Estimated by a model fitted to DFT

| crystal | functional | remark | result |
|---|---|---|---|
| scandium(0001)/Al-ended Nb2AlC(0001) (211 MAX type) stack | surrogate r2SCAN+rVV10 | this method has passed no lab check, and failed one on pairs that react | separation work 3.32 J/m^2 |
| La(001) on SrO(001) (rock salt structure) | surrogate r2SCAN+rVV10 | this method failed a lab check: a work of adhesion's change between two substrates | separation work 0.95 J/m^2 |
| cubic trivanadium silicide (100) covered by cubic niobium-tin(100) | surrogate r2SCAN+rVV10 | - | ideal work of separation (W_sep) 4.09 J/m^2 |
| cubic TiRe(100) covered by rhombohedral Ti8C5(01-12) | surrogate r2SCAN+rVV10 | - | ideal work of separation (W_sep) 6.44 J/m^2 |
| monoclinic zinc pyrovanadate (111) covered by hexagonal Pt2B(0001) | surrogate r2SCAN+rVV10 | this method failed a lab check: work of separation | ideal work of separation (W_sep) 1.26 J/m^2 |
| tetragonal hafnium oxide (001) covered by cubic thorium monoselenide (100) | surrogate r2SCAN+rVV10 | this method failed a lab check: work of separation | ideal work of separation (W_sep) 1.04 J/m^2 |
| niobium(110)/B-ended tantalum diboride (0001) (aluminium diboride type) stack | surrogate r2SCAN+rVV10 | this method has passed no lab check, and failed one on pairs that react | separation work 5.81 J/m^2 |
| Hf(0001) on NbB(111) (CrB structure) | surrogate r2SCAN+rVV10 | this method has passed no lab check, and failed one on pairs that react | separation work 4.71 J/m^2 |
| cubic tantalum carbide (100) covered by cubic MgAu(100) | surrogate r2SCAN+rVV10 | - | ideal work of separation (W_sep) 2.66 J/m^2 |
| rhombohedral RbErS2(10-11) covered by cubic TiIr3(100) | surrogate r2SCAN+rVV10 | this method failed a lab check: work of separation | ideal work of separation (W_sep) 1.52 J/m^2 |
| trigonal AgScSe2(10-10) covered by trigonal selenium(10-10) | surrogate r2SCAN+rVV10 | - | ideal work of separation (W_sep) 0.3 J/m^2 |
| cubic thorium dioxide (110) covered by hexagonal molybdenum phosphide (0001) | surrogate r2SCAN+rVV10 | this method failed a lab check: work of separation | ideal work of separation (W_sep) 1.66 J/m^2 |
| orthorhombic thorium disulfide (100) covered by tungsten(110) [Im-3m] | surrogate r2SCAN+rVV10 | this method failed a lab check: work of separation | ideal work of separation (W_sep) 2.21 J/m^2 |
| cubic YPt3(100) covered by cubic nickel monoaluminide (110) | surrogate r2SCAN+rVV10 | - | ideal work of separation (W_sep) 4.07 J/m^2 |
| orthorhombic iron carbide (010) covered by rhombohedral Ti8C5(0001) | surrogate r2SCAN+rVV10 | - | ideal work of separation (W_sep) 4.77 J/m^2 |
| Im-3m Mo(100) on P4/nmm LiOH(001) | surrogate r2SCAN+rVV10 | this method failed a lab check: work of separation | ideal work of separation (W_sep) 1.01 J/m^2 |